Approximate values from a learned model for known or invented materials (not first-principles results).

With ML-DD-RSH-CAM, we obtain for Mg on Sc's site in KScMo2O8 (P-3m1) (remark: further charges may be stable) a transition level above valence band (+1/0) of 1.49 eV.

Calculations on InP(110) (F-43m) on top of CuGaSe2(110) (I-42d) with ML-r2SCAN+rVV10 with HSE06 band edges yield a valence offset (film less substrate) of -0.22 eV.

With ML-r2SCAN on a learned potential's paths, we obtain for Sc diffusing interstitially in ScGaO (Pc, monoclinic) (path: the easiest) a migration barrier of 1.32 eV.

Calculations on amorphous Si82C13Ti5 at 2.183 g/cm³ with ML-r2SCAN+rVV10 (remark: a learned potential made the glass) yield a formation energy of 0.26 eV/atom.

With ML-r2SCAN+rVV10, we obtain for NaHoS2(0001) (R-3m)/Bi12SiO20(110) (I23) (remark: this method failed a lab check) a work of separation of 0.81 J/m².

With ML-r2SCAN+rVV10, we obtain for silicon aluminum zirconium oxynitride glass (Si0.63Al0.23Zr0.14O1.147N0.492) (remark: a learned potential made the glass) a Young's modulus of 131 GPa.

Calculations on CoPt2O6 (Pna2_1, orthorhombic) with ML-r2SCAN+U yield a bulk modulus of 218 GPa.

With ML-r2SCAN+rVV10 with HSE06 band edges, we obtain for monolayer ZrS2/Cd(10-10) (remark: this method failed a lab check) an electron barrier of 0.29 eV.

With ML-r2SCAN+rVV10, we obtain for NbSi8AsP8H17O3 (P-1, triclinic) a formation energy of -0.36 eV per atom.

With ML-r2SCAN, we obtain for Hf0.86W0.14O2.14 glass (remark: a learned potential made the glass) a static dielectric constant of 17.4.

Calculations on monolayer BiOI/Y(0001) with ML-r2SCAN+rVV10 with HSE06 band edges (remark: this method failed a lab check) yield an electron barrier of -0.76 eV.

With ML-r2SCAN+rVV10 with HSE06 band edges, we obtain for an Os(10-10) (P6_3/mmc) contact to La2SiO5(010) (P2_1/c), lattice match 2 (remark: this method failed a lab check) an electron barrier of 2.89 eV.